Values estimated by a neural network (not calculations).

Task: estimate the ML-r2SCAN+rVV10 result for an α-Co2Si(101)/chalcopyrite CuAlTe2(110) stack (remark: this method failed a lab check).
Answer: work of separation 2.0 J/m²

Task: estimate the ML-r²SCAN result for Bi3Lu2As5O15 in Cm (temp. 300 K).
Answer: isotopically pure lattice thermal conductivity 1.5 W/(m K)

Q: What does ML-r2SCAN+rVV10 with HSE06 band edges give for the Ag(110)/ML GaS junction (remark: this method failed a lab check)?
A: The electron barrier is 0.4 eV.

Q: What does ML-DD-RSH-CAM give for F(S) in barium trisulfide in P-421m (remark: further charges may be stable)?
A: The transition level above valence band (0/-1) is 1.0 eV.

Task: estimate the ML-r²SCAN result for Zr14Be2Ag7Au in P1.
Answer: plasma frequency 2.0 eV

Task: estimate the ML-r2SCAN+rVV10 result for amorphous Hf68Sr21Ge11 oxide (remark: a learned potential made the glass).
Answer: formation energy -3.5 eV/atom

Task: estimate the ML-r²SCAN result for amorphous Co72Ta10B9N9 (remark: a learned potential made the glass).
Answer: formation energy 0.0 eV/atom

Q: What does ML-r²SCAN give for amorphous As37Mg36Al27 oxide (remark: a learned potential made the glass)?
A: The formation energy is -2.6 eV/atom.

Q: What does ML-HSE06 + spin-orbit coupling give for In0.1875Al0.625Ga0.1875As/Cd0.875Mg0.125S0.8125Te0.1875 on InP(110) (remark: this method failed a lab check)?
A: The hole barrier from the first layer into the second is 0.7 eV.

Task: estimate the ML-HSE06 result for HfMg6Ge3I4Br18 in C2.
Answer: predicted band gap 3.2 eV

Task: estimate the ML-PBE0 result for O(i) in germania in P3221 (remark: further charges may be stable).
Answer: transition level above valence band (+1/0) 2.1 eV

Task: estimate the ML-HSE06 + spin-orbit coupling result for In0.4375Al0.3125Ga0.25P/In0.125Al0.875P on AlP0.6875Sb0.3125(001) (remark: this method failed a lab check).
Answer: hole barrier from the first layer into the second 0.2 eV